Properties predicted by machine learning (not calculations)

We ran ML-r2SCAN+rVV10 on orthorhombic Ni3B (010) deposited on rhombohedral SrSn2As2 (0001) (remark: this method failed a lab check) and found that its work of separation is 2.60 J/m².
We ran ML-r2SCAN+rVV10 on cubic SnTe (110) deposited on cubic Rb2PbCl6 (110) (remark: this method failed a lab check) and found that its work of separation is 0.68 J/m².